Values estimated by a neural network for materials that may not exist (not simulated directly):

With ML-r²SCAN, we obtain for Zn5Ni(011) surface (No. 71) a work function φ of 4.28 eV.

With ML-r²SCAN, we obtain for ZnHgTeS(11-20) surface (No. 160) a surface energy of 0.23 J/m2.

Calculations on vanadium at the Y position in HoYO3 (No. 161) (in the growth that favours it most) with ML-r²SCAN with HSE06 band edges (remark: further charges may be stable) yield a formation energy with the Fermi level at midgap of 1.03 eV.

Calculations on LaOI (No. 129) (temperature: 300) with ML-r²SCAN+rVV10 yield a κ_L (avg., isotopically pure, 300 K, r2SCAN-BTE) of 5.4 W m⁻¹ K⁻¹.